Machine-learning estimates, not calculations

compound	space group	system	functional	remark	result
orthorhombic YF3	-	interstitial Hf diffusion, q=0	ML-estimated DFT (r2SCAN)	-	migration barrier 1.08 eV
GaP	-	(Ca_{Ga}–V_{Ga}) defect complex	ML-hybrid DFT (HSE06)	-	pair binding energy (Fermi energy at the conduction band edge, energy released on pairing) -0.69 eV
4H-SiC	P63mc	F on C's site next to K on Si's site	ML-hybrid DFT (HSE06)	-	pair binding energy ((F_{C}-K_{Si})¹⁺ formed from F_{C}¹⁺ + K_{Si}⁰, energy released on pairing) 4.8 eV
polar orthorhombic HfO2	Pca21, no. 29	(C_{O}–K_{i}) defect complex	ML-hybrid DFT (HSE06)	shallow levels aren't counted	(5+/3+) transition level above the valence band 2.7 eV
monoclinic ZrO2	P21/c	F on O's site next to interstitial Fe	estimated hybrid DFT (HSE06)	shallow levels aren't counted	(0/1-) acceptor level below the conduction band 0.32 eV
zircon-type HfSiO4	-	(Y_{Si}–H_{i}) defect complex	surrogate hybrid DFT (HSE06)	shallow levels aren't counted	donor ionization energy (1+/0) 6.46 eV
Al2O3	C2/m	Ni migration by the interstitial mechanism, θ-phase, charge +1	surrogate DFT (r2SCAN)	-	migration barrier 0.18 eV
GaN	-	(Hf_{Ga}–Mn_{i}) defect complex	ML-hybrid DFT (HSE06)	-	pair binding energy ((Hf_{Ga}-Mn_{i})¹⁺ formed from Hf_{Ga}¹⁺ + Mn_{i}⁰, energy released on pairing) 0.27 eV